Calculated results with some random noise added

Calculations on substitutional B on the C site directly beside Sn at a site normally held by C in diamond with approximate HSE06 yield a binding energy evaluated at the valence band's top of 2.5 eV.

With approximate HSE06, we obtain for Au on Si's site next to In on Si's site in silicon a binding energy with pair and constituents neutral of 1.61 eV.

With approximate HSE06, we obtain for the Ca_Hf substitutional defect and C substituting for O on neighbouring sites in monoclinic HfO2 (remark: the host may rearrange around C_O–Ca_Hf(+4); the host may rearrange around C_O(+6); C_O(+6) may not be converged; the host may rearrange around Ca_Hf(0)) a binding energy (positive if they attract) (Fermi level at the host's own trapped hole's level) of 1.12 eV.

With approximate HSE06, we obtain for the F interstitial with substitutional Ga on the Zr site as its nearest neighbour in monoclinic ZrO2 (remark: F_i can rearrange into a lower defect) a defect-pair binding energy for Ga_Zr(-1) + F_i(-1) → Ga_Zr–F_i(-2) of 0.4 eV.

Calculations on N on C's site next to N on C's site in 3C-SiC with approximate HSE06 yield a neutral-state association energy of -0.45 eV.

With approximate HSE06, we obtain for the Al_Zr-La_Hf pair in HfZrO4 (Pc) (an ordered alloy) (remark: the host may rearrange around Al_Zr–La_Hf(+1); the host may rearrange around La_Hf(+1)) a defect-pair binding energy for Al_Zr(0) + La_Hf(+1) → Al_Zr–La_Hf(+1) of 1.46 eV.

With approximate HSE06, we obtain for a single Sc atom replacing Al immediately neighbouring one Y atom in place of a host Al atom in wurtzite AlN (P63mc) an association energy for Sc_Al(0) + Y_Al(0) + e⁻ → Sc_Al–Y_Al(-1) of 0.54 eV.

Calculations on the Al_Zn substitutional defect with one Al atom in place of a host Zn atom as its nearest neighbour in wurtzite ZnO (P63mc) with approximate HSE06 yield a binding energy (positive if they attract) (between neutral defects) of -0.59 eV.